Machine-learning estimates for real and hypothetical materials (not simulated directly):

[ML-hybrid DFT (HSE06)] Sr2Pd3WO11 (space group R-3m): electronic part of the relative permittivity (ε_el) = 5.4
[ML-r2SCAN+rVV10 with HSE06 band edges] Ti(10-10) on OsAl2(001) (remark: this method failed a lab check): Schottky barrier to the conduction band = 0.4 eV